ML estimates (not calculations)

* junction between Al$_{0.6875}$Ga$_{0.3125}$N and In$_{0.125}$Al$_{0.875}$N grown on GaN(0001): ML-HSE06 + spin-orbit coupling (remark: this method failed a lab check) electron barrier from the first layer into the second -0.21 eV
* TiS$_2$/ZrNCl monolayer contact: ML-r²SCAN+rVV10 with HSE06 band edges (remark: this method failed a lab check) electron barrier 1.37 eV
* C$_{12}$H$_{16}$P$_3$O$_2$ (space group C2/c, no. 15): ML-r²SCAN+rVV10 hole mass 8.5 m_e
* HgAl$_2$GeAs$_4$ (space group I$\bar{4}$2m, no. 121), Ge vacancy: ML-DFT-HSE06 (remark: further charges may be stable) transition level above valence band (0/-1) 1.01 eV
* ZrRu on 3C-SiC(110): ML-DFT-r2SCAN interface energy 1.84 J/m²
* PtZn$_2$Al (space group P6$_3$/mmc, no. 194): ML-DFT-r2SCAN plasma frequency 6.21 eV
* Zr/F-terminated diamond(001) metal-semiconductor junction: ML-DFT-r2SCAN interface energy -2.50 J/m²
* NiGe$_3$B$_2$Ir (space group Amm2, no. 38): ML-DFT-r2SCAN formation energy -0.03 eV per atom
* ScMoAl$_6$(1 1 3) surface (space group P4/mmm, no. 123): ML-DFT-r2SCAN work function 4.11 eV
* Rb$_2$PuSe$_3$ (space group C2/m, no. 12): ML-r²SCAN+rVV10 hole mass 3.11 m_e
* Dy3ScSe6 (space group Ia-3): ML-DFT-r2SCAN shear modulus 25.1 GPa
* Ag$_3$AsS$_4$ (space group P$\bar{4}$3n, no. 218), S-on-As antisite defect, in the growth that favours it most: ML-r²SCAN+rVV10 with HSE06 band edges (remark: further charges may be stable) formation energy with Fermi level in mid gap 1.72 eV